# Approximate values from a learned model for materials that may not exist (not simulated directly)

Q: What does ML-r2SCAN+rVV10 give for monolayer GaS on RuAl(110)?
A: The work of adhesion W_adh for rigid separation is 1.20 J m⁻².

Task: estimate the ML-r2SCAN+rVV10 result for the antimony(0001)/single-layer MoSSe (S side down) contact.
Answer: work of adhesion W_adh for rigid separation 0.26 J m⁻²

Q: What does ML-r2SCAN+rVV10 give for the chromium(110)/single-layer indium monoselenide contact?
A: The work of adhesion W_adh for rigid separation is 4.02 J m⁻².

Task: estimate the ML-r2SCAN+rVV10 result for the zirconium ditelluride/single-layer MoSi2N4 contact.
Answer: work of adhesion W_adh for rigid separation 0.28 J m⁻²

Task: estimate the ML-r2SCAN+rVV10 result for the rhodium ditelluride/single-layer MoSSe (Se side down) contact.
Answer: work of adhesion W_adh for rigid separation 0.32 J m⁻²

Task: estimate the ML-r2SCAN+rVV10 result for the titanium diselenide/single-layer platinum diselenide contact.
Answer: work of adhesion W_adh for rigid separation 0.28 J m⁻²

Task: estimate the ML-r2SCAN+rVV10 result for monolayer GaTe on PdBi2.
Answer: work of adhesion W_adh for rigid separation 0.27 J m⁻²

Task: estimate the ML-r2SCAN+rVV10 result for the titanium ditelluride/single-layer titanium trisulfide contact.
Answer: work of adhesion W_adh for rigid separation 0.29 J m⁻²

Q: What does ML-r2SCAN+rVV10 give for the ruthenium(11-20)/single-layer tin diselenide contact?
A: The work of adhesion W_adh for rigid separation is 6.39 J m⁻².

Task: estimate the ML-r2SCAN+rVV10 result for the cobalt disilicide (111)/single-layer WSSe (S side down) contact.
Answer: work of adhesion W_adh for rigid separation 0.38 J m⁻²

Q: What does ML-r2SCAN+rVV10 give for monolayer ZrNCl on Cu3Au(111)?
A: The work of adhesion W_adh for rigid separation is 0.35 J m⁻².

Task: estimate the ML-r2SCAN+rVV10 result for the zinc(0001)/single-layer arsenene contact.
Answer: work of adhesion W_adh for rigid separation 0.47 J m⁻²